Neural-network predictions

With an ML model of a learned potential, we obtain for amorphous Si23Ge20Ga9Te48 a density of 4.7 g/cm³. With an ML model of a dielectric-dependent hybrid with spin–orbit coupling, we obtain for the SrSnO3/KTa0.25Nb0.75O3 heterojunction on K0.5Ag0.5Nb0.75Sb0.25O3(001) (remark: this method failed a lab check) a hole barrier from the first layer into the second of -0.6 eV. Calculations on triclinic Ca3Co7Si4Ge4Pt (space group P1) with ML-r2SCAN yield a shear modulus of 76 GPa. With ML-r²SCAN+rVV10, we obtain for amorphous Si38Te28Se34 (remark: a learned potential made the glass) a density of 3.7 g/cm³. With ML-DD-RSH-CAM, we obtain for the point defect N_Se in triclinic Nb2Se9 (niobium selenide) (space group P-1) (remark: further charges may be stable) a transition level above valence band (+1/0) of 0.4 eV. With ML-r²SCAN+rVV10, we obtain for the (100) surface of NaLiZnTe2 (space group I-4m2) a surface energy of 0.4 J/m2. Calculations on hexagonal AgLiCl2 (silver lithium chloride) (space group P6_3/mmc) with ML-r²SCAN+rVV10 yield a hole mass of 2.1 m_e. With ML-r2SCAN, we obtain for hexagonal ScAl3N4 (scandium aluminum nitride) (space group P6_3mc) (remark: without LO-TO splitting) a highest zone-center phonon frequency of 775 cm-1. With ML-r2SCAN, we obtain for the (100) surface of monoclinic Na3LaO3 (sodium lanthanum oxide) (space group P2_1/c) an ionization energy of 3.3 eV. With ML-r²SCAN+rVV10, we obtain for YIr2(110)/FePt(101) (remark: this method failed a lab check) a work of separation of 4.1 J/m². With ML-r2SCAN, we obtain for CrZrVS4 (space group Cm) (at 300 K) an isotopically pure lattice thermal conductivity of 7 W/(m K). With ML-r2SCAN, we obtain for the point defect Vac_Ag (q = 0) in monoclinic AgIrS2 (silver iridium sulfide) (space group P2_1/m) (μ_Ag at the Ag-rich limit) a formation energy of 0.8 eV. With ML-r²SCAN+rVV10, we obtain for P63/mmc Ru(0001) on Pm-3m TmAu(110), fit 3 (remark: this method failed a lab check) a work of separation of 3.5 J/m². With ML-r2SCAN, we obtain for the (001) surface of CaClF5 (space group P-1) an ionization energy of 8.5 eV. With an ML model of a learned potential, we obtain for a-Si0.91Y0.06Sc0.03O1.019N0.624 a density of 2.8 g/cm³. With ML-r2SCAN, we obtain for a-(SiO2)0.348(ZrO2)0.315(HfO2)0.25(Nb2O5)0.087 (remark: a learned potential made the glass) a static dielectric constant of 13. Calculations on monolayer h-BN on Pd(110) with ML-r²SCAN+rVV10 yield a unrelaxed work of separation of 0.7 J/m². With ML-HSE06 with spin–orbit coupling, we obtain for the AlAsSb (68.75% Sb)/Al0.5Ga0.5As0.25Sb0.75 heterojunction on InP(110) (remark: this method failed a lab check) a hole barrier from the first layer into the second of -0.3 eV. With ML-r²SCAN+rVV10, we obtain for orthorhombic Rb2AuCl (rubidium gold chloride) (space group Cmcm) a formation energy of -1.3 eV/atom. Calculations on the (111) surface of Cs2SrZnI6 (space group P1) with ML-r²SCAN+rVV10 yield a surface energy of 0.2 J/m2. Calculations on triclinic NaSc2AlTe3S2 (space group P1) with ML-r²SCAN+rVV10 yield a hole mass of 0.6 m_e. With ML-HSE06 with spin–orbit coupling, we obtain for Al0.6875Ga0.3125P/AlAs0.0625P0.9375 on GaAs(001) (remark: this method failed a lab check) an electron barrier from the first layer into the second of -0.1 eV. Calculations on the (0001) surface of ScInAgS3 (space group P-3m1) with ML-r²SCAN+rVV10 yield a surface energy of 0.4 J/m2. With ML-r2SCAN, we obtain for orthorhombic NaLuGe (sodium lutetium germanide) (space group Pnma) (T/K = 300) an isotopically pure lattice thermal conductivity of 2.7 W/(m K). With ML-r2SCAN, we obtain for monoclinic Y2SnF8 (yttrium tin fluoride) (space group C2/m) a mean electron effective mass of 1.3 m_e. Calculations on 1L MoS2 supported on W(111) with ML-r²SCAN+rVV10 yield a unrelaxed work of separation of 2.2 J/m². With ML-r2SCAN, we obtain for Sn in Al at 450 K a free energy of segregation to grain boundaries of -0.7 eV. With ML-r²SCAN+rVV10, we obtain for a-(Y2O3)0.343(HfO2)0.54(Sc2O3)0.117 (remark: a learned potential made the glass) a Young's modulus of 129 GPa. Calculations on the (001) surface of Ba2Sr2Ca7 (space group C2/m) with ML-r2SCAN yield a surface energy of 0.4 J/m2. With ML-r2SCAN, we obtain for the point defect Vac_Sc (q = 0) in tetragonal Sc3Al2Cu4Ge11 (scandium aluminum copper germanide) (space group I-42m) (μ_Sc at the Sc-rich limit) a formation energy of 3.0 eV. With an ML model of a dielectric-dependent hybrid with spin–orbit coupling, we obtain for the BaTi0.5Ge0.5O3/Ba0.5Ca0.5Sn0.75Ti0.25O3 heterojunction on La0.5Bi0.5In0.5Lu0.5O3(001) (remark: this method failed a lab check) a hole barrier from the first layer into the second of 0.6 eV. Calculations on the Sb(0001)–berlinite-type GaPO4(01−12) interface with ML-r²SCAN+rVV10 with HSE06 band edges yield an electron barrier of 2.2 eV.